(10-11) Sn2Ba6Ge surface (P-62m, #189) by ML-r2SCAN => E_vac − EF 2.29 eV
(211) SnNb6Sb surface (Pm-3, #200) by ML-PBEsol => E_vac − EF 3.96 eV
TaCo2 (P63/mmc), (10-10) surface by ML-r2SCAN => E_vac − EF 4.38 eV
(110) TiSc6Se8 surface (Fm-3m, #225) by ML-LDA => E_vac − EF 3.64 eV
Au2SCo (Fm-3m), (111) surface by ML-r2SCAN => E_vac − EF 5.45 eV
(110) Ga2TiDy surface (Cmcm, #63) by ML-r2SCAN => E_vac − EF 3.22 eV
Fe2Pt3Ta (P4/mmm), (101) surface by ML-r2SCAN => E_vac − EF 4.62 eV
(22-3) Sc5As3C surface (C2, #5) by ML-r2SCAN => E_vac − EF 3.54 eV